## FeO₃(201̄) (space group C2/m, no. 12)
ML-r2SCAN+U results
valence band maximum below the vacuum level: 7.9 eV

## InZr₂LaSr (space group P1̄, no. 2)
ML-r2SCAN meta-GGA results
E_f: -0.1 eV atom⁻¹

## YNb₅Si₃GeMo(112) (space group P4/mmm, no. 123)
ML-r2SCAN meta-GGA results
vacuum work function: 3.8 eV

## Sr10Ac6La9Ge5As10N5 (space group Cmcm), (111) surface
ML-r2SCAN meta-GGA results
E_surf: 0.8 J/m2